Estimates, from a fitted model

Columns: ML-estimated band gap [eV]; ML-estimated melting temperature [K]; ML-estimated bulk modulus [GPa]
Sc₀.₇₅Dy₀.₂₅CuCa₀.₀₅O₂: 3.76 1920 140
CsSmTe₂: 2.24 1565 27.7
Cd0.94Be0.06Se: 1.88 1398 55
Yb4Cu3P6O24: 3.27 1569 95
SrMgSiS₃.₄O₀.₆: 4.36 1417 51
Re₂O₆.₃Se₀.₇: 2.38 922 60
Co₀.₉₉Ta₀.₆Pd₂.₄Br₆: 1.56 711 21.4
K2SiB4O9: 6.83 1178 51